{"compound": "PbZrO3/CaSnO3 heterostructure, (001) orientation, at the in-plane lattice constant of PrScO3", "method": "an ML model of a dielectric-dependent hybrid + SOC", "remark": "this method failed a lab check", "VBO (first layer relative to the second layer) [eV]": 1.54}
{"compound": "Si0.73Y0.27O1.14N0.49 glass", "method": "ML-DFT-r2SCAN", "remark": "a learned potential made the glass", "formation energy per atom (ΔEf) [eV/atom]": -2.53}
{"compound": "GaNb2Ta", "space_group": "P4/mmm", "system": "(115) surface plane", "method": "ML-DFT-r2SCAN", "r²SCAN adsorption energy of CO [eV]": -2.85}
{"compound": "MnSrO2", "space_group": "Pnma", "method": "ML-r2SCAN+U", "shear modulus G [GPa]": 48.0}